All results below come from a machine-learned surrogate that estimates what the named method would give; none is a calculation or measurement. Some random noise has been added.

The binding energy (positive if they attract) (between neutral defects) that ML-hybrid DFT (HSE06) assigns to Ca on Si's site next to Cr on Si's site in zinc-blende SiGe (F-43m, an ordered alloy) is about 0.8 eV.
Based on ML-hybrid DFT (HSE06), the total binding energy (energy released on assembling the neutral cluster from isolated neutral defects) for a vacancy whose nearest neighbours include two In and one S in diamond cubic Si (Fd-3m) is estimated at 6.0 eV.
ML-hybrid DFT (HSE06) | the beryllium-titanium pair (Be_Si–Ti_Si) in diamond cubic Si | association energy for neutral defects (positive if bound) | 1.2 eV
The ML-hybrid DFT (HSE06) functional places the incremental interstitial binding energy for one boron atom in an interstitial position bound to the vacancy-dopant cluster Be4V in diamond cubic Si (Fd-3m) (remark: all defects neutral) at about 3.4 eV.
For reference, the ML-hybrid DFT (HSE06) E$_{b}$ (neutral defects, positive means attraction) for substitutional silver paired with substitutional nitrogen in diamond-cubic germanium is 1.8 eV.
Based on ML-hybrid DFT (HSE06), the binding energy (> 0 is attractive) for neutral defects for molybdenum on a lattice site next to vanadium in an interstitial position in diamond cubic Si (Fd-3m) is estimated at 2.2 eV.
This section concerns B on Ge's site next to interstitial Sc in zinc-blende SiGe (F-43m, an ordered alloy), whose pairing energy for neutral defects (energy cost of separating the pair) in ML-hybrid DFT (HSE06) is 1.8 eV.
Entry for the complex formed by a substitutional tin impurity and a chromium interstitial defect in Ge: ML-hybrid DFT (HSE06) binding energy of the complex (> 0 is attractive) for neutral pair from neutral constituents = about 0.1 eV.
If ML-hybrid DFT (HSE06) is used for calcium replacing silicon next to sulfur replacing germanium in zinc blende SiGe (an ordered alloy), the resulting binding energy (positive if they attract) (between neutral defects) is 3.0 eV.
